Neural-network predictions

We ran ML-HSE06 hybrid DFT on SrTiIrO6 [I4132] and found that its estimated band gap is 1.89 eV.
When Sr4CrMoO8 [C2/m] is calculated with ML-HSE06 hybrid DFT, the estimated band gap is 1.42 eV.
We ran ML-HSE06 hybrid DFT on CsSn2S3 [Cmcm] and found that its estimated band gap is 0.00 eV.
When CIF3 [Cmc21] is calculated with ML-DD-RSH-CAM, the estimated band gap is 7.38 eV.
When CsGaWO5 [C2/c] is calculated with ML-HSE06 hybrid DFT, the estimated band gap is 4.06 eV.
When MgCeLa4Nb6O24 [P-1] is calculated with ML-HSE06 hybrid DFT, the estimated band gap is 3.69 eV.
We ran ML-HSE06 hybrid DFT on GdICl2 [C2/m] and found that its estimated band gap is 4.43 eV.
We ran ML-HSE06 hybrid DFT on KMgTl2O6 [R3] and found that its estimated band gap is 0.46 eV.
When Pd5Sb2Se2 [C2/m] is calculated with ML-HSE06 hybrid DFT, the estimated band gap is 0.00 eV.
We ran ML-HSE06 hybrid DFT on C15H11NO2S [P-1] and found that its estimated band gap is 3.43 eV.
When Sr3Lu2In2O9 [R32] is calculated with ML-DD-r²SCANH with spin-orbit coupling, the estimated band gap is 4.98 eV.
We ran ML-HSE06 hybrid DFT on Re4H2Br3O4Cs [P21/c] and found that its estimated band gap is 3.38 eV.